| compound | space group | functional | predicted least direct gap with spin-orbit coupling [eV] |
|---|---|---|---|
| Ca₃RuO₅ (calcium ruthenium oxide) | Pmma | ML-hybrid DFT (HSE06) | 1.82 |
| Rb₂LuMg₂TeS₇ | P1̄ | ML-r2SCAN+rVV10 | 1.03 |
| K2NaAs | P63/mmc | ML-hybrid DFT (HSE06) | 0.74 |
| ScAlSb₂ (scandium aluminum antimonide) | P312 | ML-hybrid DFT (HSE06) | 0.65 |
| CdSiBr₆ | R3̄ | ML-hybrid DFT (HSE06) | 3.53 |
| Cs2SnI2Br2 | I4/mmm | ML-hybrid DFT (HSE06) | 1.51 |
| C6H14Cl6P2Pt | R-3m | ML-hybrid DFT (HSE06) | 3.57 |
| Na3ReH8 | I-42m | ML-hybrid DFT (HSE06) | 3.86 |
| SrGeSeS | Pmm2 | ML-r2SCAN+rVV10 | 0.62 |
| NaCa₃SbO₆ | R3̄c | ML-DFT (r2SCAN) | 4.26 |
| Cs₃GaP₂ (cesium gallium phosphide) | P2₁/c | ML-r2SCAN+rVV10 | 1.54 |
| CsWF₈ (cesium tungsten fluoride) | P4/nmm | ML-DFT (r2SCAN) | 1.82 |
| Li8Ta2IrN8 | P1 | ML-hybrid DFT (HSE06) | 1.56 |
| ScTi₂TaO₈ (scandium titanium tantalum oxide) | I4̄m2 | ML-hybrid DFT (HSE06) | 4.04 |
| Na₂Mg₂USe₆ (sodium magnesium uranium selenide) | C2/m | ML-hybrid DFT (HSE06) | 1.70 |
| CaZnTeO | P4/nmm | ML-hybrid DFT (HSE06) | 2.12 |